compound	symmetry	case	functional	remark	(+1/0) level relative to the valence band maximum [eV]
ZnIn2S4	Fddd	In on S's site	ML-DD-RSH-CAM	further charges may be stable	2.64
SrCu2N2	I41/amd, No. 141	vacancy on the nitrogen sublattice	ML-r2SCAN with HSE06 band edges	further charges may be stable	1.33
MgNb2O6	Pbcn, No. 60	substitutional aluminum impurity at the magnesium site	ML-HSE06	further charges may be stable	4.35
Hf3SnO8	P-1	Hf vacancy	ML-r2SCAN with HSE06 band edges	further charges may be stable	1.07
SiS2	Ibam, No. 72	substitutional phosphorus impurity at the silicon site	ML-r2SCAN+rVV10 with HSE06 band edges	further charges may be stable	2.04
K2Ba15NaSbP12	P63/mmc, No. 194	interstitial potassium	ML-r2SCAN+rVV10 with HSE06 band edges	further charges may be stable	1.31
LuNbO4	P2/c, No. 13	interstitial niobium	ML-DD-RSH-CAM	further charges may be stable	4.40
Mg3ZnSe4	P-43m, No. 215	substitutional erbium impurity at the zinc site	ML-r2SCAN+rVV10 with HSE06 band edges	further charges may be stable; 4f levels left out	3.21
Rb6Hf2NbCu2AgSe12	Pmc21	Rb on Ag's site	ML-r2SCAN+rVV10 with HSE06 band edges	further charges may be stable	0.27
Mg6ZrO8	Fm-3m, No. 225	substitutional lithium impurity at the magnesium site	ML-DD-RSH-CAM	further charges may be stable	1.16
Mg2TiO4	I4/mmm	interstitial O	ML-HSE06	further charges may be stable	0.91
Cs2S2O7	P-1, No. 2	interstitial sulfur	ML-HSE06	further charges may be stable	2.90